Machine-learning estimates, not calculations

We ran ML-HSE06 on a Mn substitutional on Si complexed with a S substitutional on Si (Mn_{Si}–S_{Si}) in 4H-SiC (remark: shallow levels aren't counted) and found that its (0/1-) CTL below the CBM is 0.43 eV.
We ran surrogate HSE06 on Ag on Si's site next to interstitial Li in diamond cubic Si in Fd-3m (remark: shallow levels aren't counted) and found that its (0/1-) CTL below the CBM is 0.37 eV.
When a F substitutional on N complexed with Fe at an interstitial site (F_{N}–Fe_{i}) in h-BN in #194 is calculated with ML-estimated HSE06 (remark: shallow levels aren't counted), the (1-/2-) CTL below the CBM is 0.06 eV.
We ran ML-predicted HSE06 on a Ga substitutional on Hf complexed with Co at an interstitial site (Ga_{Hf}–Co_{i}) in HfZrO4 in #7 (chemically ordered alloy) (remark: shallow levels aren't counted) and found that its (3+/2+) CTL below the CBM is 4.66 eV.
When Li on Al's site next to Ti on Al's site in α-Al2O3 in R-3c is calculated with ML-predicted HSE06 (remark: shallow levels aren't counted), the (1-/2-) CTL below the CBM is 2.94 eV.